a Ca5Au2/Ga2AsSb(001) stack was studied in ML-r2SCAN with HSE06 band edges (remark: this method failed a lab check), where its n-type barrier height equals -0.19 eV. Within ML-r2SCAN with HSE06 band edges, a Mo5Si3/α-Ga2O3(0001) stack (remark: this method failed a lab check) is found to have an n-type barrier height of 0.65 eV. a FeB4/InAlAs2(001) stack was studied in ML-r2SCAN with HSE06 band edges (remark: this method failed a lab check), where its n-type barrier height equals 0.53 eV. Within ML-r2SCAN with HSE06 band edges, Ta2B on InAlAs2(001) (remark: this method failed a lab check) is found to have an n-type barrier height of 0.58 eV.